Surrogate-model predictions for known or invented materials.

rhombohedral Zn₃GaAlS₆ (space group R3)
functional: ML-r2SCAN meta-GGA
largest frequency gap in the phonon band structure: 41 cm⁻¹

Li2O2 (space group P-62m)
functional: ML-r2SCAN meta-GGA
largest frequency gap in the phonon band structure: 170 cm⁻¹

triclinic Na₉Co₂Ag₃F₁₆ (space group P-1)
functional: ML-r2SCAN meta-GGA
largest frequency gap in the phonon band structure: 0 cm⁻¹

tetragonal YIr₂Ge₂ (space group I4/mmm)
functional: ML-r2SCAN meta-GGA
largest frequency gap in the phonon band structure: 29 cm⁻¹

cubic Co₂HfAu (space group Fm-3m)
functional: ML-r2SCAN meta-GGA
largest frequency gap in the phonon band structure: 3 cm⁻¹

SrGe(BO3)2 (space group R-3)
functional: ML-r2SCAN meta-GGA
largest frequency gap in the phonon band structure: 237 cm⁻¹

Sr2SiPd2Pt4O14 (space group Pm)
functional: ML-r2SCAN meta-GGA
largest frequency gap in the phonon band structure: 20 cm⁻¹

RbZnP (space group P63/mmc)
functional: ML-r2SCAN meta-GGA
largest frequency gap in the phonon band structure: 61 cm⁻¹

orthorhombic Sr₂NpS₄ (space group Pbam)
functional: ML-r2SCAN+rVV10
largest frequency gap in the phonon band structure: 10 cm⁻¹

orthorhombic Rb₂Hg₃Te₄ (space group Pbcn)
functional: ML-r2SCAN+rVV10
largest frequency gap in the phonon band structure: 28 cm⁻¹

orthorhombic CsTlF₃ (space group Pnma)
functional: ML-r2SCAN meta-GGA
largest frequency gap in the phonon band structure: 43 cm⁻¹

ScTi3S6 (space group P-1)
functional: ML-r2SCAN meta-GGA
largest frequency gap in the phonon band structure: 2 cm⁻¹

monoclinic Pt₂TiSe₆ (space group C2/m)
functional: ML-r2SCAN+rVV10
largest frequency gap in the phonon band structure: 3 cm⁻¹

monoclinic Sr₃ZnIrO₆ (space group C2/c)
functional: ML-r2SCAN+U
largest frequency gap in the phonon band structure: 28 cm⁻¹

triclinic Ba₂NbZnBiPd₃O₁₃ (space group P1)
functional: ML-r2SCAN meta-GGA
largest frequency gap in the phonon band structure: 25 cm⁻¹

orthorhombic YMgScSe₄ (space group Imma)
functional: ML-r2SCAN meta-GGA
largest frequency gap in the phonon band structure: 1 cm⁻¹